Q: What does ML-r2SCAN and r2SCAN+rVV10 give for Rb2SiP5H9 (Cmc21)?
A: The static k value is 5.71.

Task: estimate the ML-r2SCAN+rVV10 result for a film of C2/m TaAs2(10-1) on Fm-3m CaO(100) (remark: this method failed a lab check).
Answer: work of separation W_sep 0.49 J/m2

Task: estimate the ML-HSE06 + SOC result for the Ga0.125In0.875Sb–Al0.375In0.625Sb heterointerface (substrate: InSb(001)) (remark: this method failed a lab check).
Answer: conduction-band edge of In0.625Al0.375Sb above that of In0.875Ga0.125Sb 0.43 eV

Task: estimate the ML-r2SCAN result for a Hf3Mo/amorphous HfSiO4 gate stack (remark: a learned potential made the glass; this method failed a lab check).
Answer: effective work function 3.92 eV

Q: What does ML-r2SCAN give for cubic Bi8Hf15Se34 (I2_13)?
A: The incompressibility is 36.0 GPa.

Q: What does ML-HSE06 + SOC give for the InAs–Ga0.125Al0.875Sb heterointerface (substrate: In0.9375Al0.0625As(001)) (remark: this method failed a lab check)?
A: The conduction-band edge of Al0.875Ga0.125Sb above that of InAs is 1.33 eV.

Q: What does ML-r2SCAN give for orthorhombic GaPd2La5 (Cmc2_1)?
A: The G is 11.6 GPa.

Q: What does an ML model of a dielectric-dependent hybrid + SOC give for the Pb0.5Sr0.5TiO3–Na0.5K0.5NbO3 heterointerface (substrate: CaSnO3(001)) (remark: this method failed a lab check)?
A: The valence-band edge of Sr0.5Pb0.5TiO3 above that of K0.5Na0.5NbO3 is 1.03 eV.

Q: What does ML-r2SCAN+rVV10 give for Cmcm BaPdS2(110) on Fmmm Rb2P3(111) (remark: this method failed a lab check)?
A: The work of separation W_sep is 0.50 J/m2.

Q: What does ML-r2SCAN give for orthorhombic TiYP (Pnma)?
A: The incompressibility is 103 GPa.

Q: What does ML-r2SCAN+rVV10 with HSE06 band edges give for I-42d CdSnP2(100) on Fd-3m Si(111)?
A: The valence-band edge of CdSnP2 above that of Si is -0.09 eV.

Q: What does ML-r2SCAN+rVV10 give for monoclinic Ag3RbTe2 (C2/m)?
A: The effective mass of holes is 0.53 mₑ.